Estimated by a model fitted to DFT

Task: estimate the surrogate HSE06 result for interstitial Cu next to interstitial vanadium (V, which isn't a vacancy) in diamond cubic Si [Fd-3m].
Answer: binding energy (positive if they attract) (Cu_i(+1) + vanadium_i(0) → Cu_i–vanadium_i(+1)) 0.59 eV

Q: What does estimated HSE06 give for the Cd_Ga–Cu_i pair in wurtzite GaN [P6_3mc]?
A: The binding energy (positive if they attract) (Fermi level at the valence band's top) is 0.84 eV.

Task: estimate the surrogate HSE06 result for the P_Mo–Cu_i pair in 2H-MoS2 [P6_3/mmc].
Answer: binding energy (positive if they attract) (between neutral defects) 1.84 eV

Q: What does estimated HSE06 give for the Cl_Se–Li_i pair in 2H-WSe2?
A: The binding energy (positive if they attract) (Cl_Se(+1) + Li_i(+1) → Cl_Se–Li_i(+2)) is -0.38 eV.

Q: What does ML-HSE06 give for the P_Hf–Sn_Hf pair in baddeleyite-type HfO2?
A: The binding energy (positive if they attract) (Fermi level at the host's own trapped hole's level) is 0.22 eV.

Q: What does surrogate HSE06 give for Ge on Zn's site next to interstitial vanadium (V, which isn't a vacancy) in wurtzite ZnO [P63mc]?
A: The binding energy (positive if they attract) (Ge_Zn(+2) + vanadium_i(+1) → Ge_Zn–vanadium_i(+3)) is -0.85 eV.

Task: estimate the ML-predicted HSE06 result for the Al_C–Al_Si pair in zinc-blende SiC.
Answer: binding energy (positive if they attract) (Al_C(+2) + Al_Si(-1) → Al_C–Al_Si(+1)) 1.62 eV

Q: What does ML-HSE06 give for the Ta_Hf–F_i pair in Hf1 O4 Zr1 [Pc] (ordered alloy)?
A: The binding energy (positive if they attract) (Ta_Hf(+1) + F_i(-1) → Ta_Hf–F_i(0)) is 0.24 eV.

Q: What does estimated HSE06 give for the As_O–Sb_Zr pair in monoclinic ZrO2 [P2_1/c]?
A: The binding energy (positive if they attract) (As_O(+7) + Sb_Zr(+1) → As_O–Sb_Zr(+8)) is -1.19 eV.

Task: estimate the estimated HSE06 result for the Cl_S–Nb_Zn pair in cubic ZnS.
Answer: binding energy (positive if they attract) (between neutral defects) 1.23 eV

Task: estimate the estimated HSE06 result for the P_Al–Zn_Al pair in theta-Al2O3.
Answer: binding energy (positive if they attract) (P_Al(-2) + Zn_Al(-1) → P_Al–Zn_Al(-3)) -0.58 eV

Q: What does ML-HSE06 give for Te on O's site next to interstitial Cu in bixbyite In2O3 [Ia-3]?
A: The binding energy (positive if they attract) (Fermi level at mid-gap) is 0.38 eV.